Surrogate-model predictions

Calculations on trigonal Se (10-10) with a cubic CuBr (110) overlayer with ML-predicted r²SCAN+rVV10 yield a work of separation of 0.2 J/m². Calculations on Fd-3m LaPt2(111) on F-43m GaP(110) with ML-predicted r²SCAN+rVV10 (remark: this method failed a lab check: work of separation) yield a work of separation of 2 J/m². Calculations on rhombohedral La2GeI2 (0001) with a rhombohedral Pd20Te7 (11-20) overlayer with ML-predicted r²SCAN+rVV10 (remark: this method failed a lab check: work of separation) yield a work of separation of 0.4 J/m². With ML-predicted r²SCAN+rVV10, we obtain for I4/m Zr5Te4(110) on Fm-3m YP(100) a work of separation of 1 J/m². Calculations on rock-salt MgO (100) with a tetragonal CoGa3 (001) overlayer with ML-predicted r²SCAN+rVV10 (remark: this method failed a lab check: work of separation) yield a work of separation of 0.7 J/m². Calculations on cubic BaSnO3 (100) with a hexagonal MoC (10-10) overlayer with ML-predicted r²SCAN+rVV10 (remark: this method failed a lab check: work of separation) yield a work of separation of 1.8 J/m². Calculations on hexagonal Hf2S (10-12) with a tetragonal MnIr (110) overlayer with ML-predicted r²SCAN+rVV10 yield a work of separation of 4 J/m². Calculations on monoclinic MoO2 (010) with a hexagonal Zr (0001) overlayer with ML-predicted r²SCAN+rVV10 yield a work of separation of 4 J/m².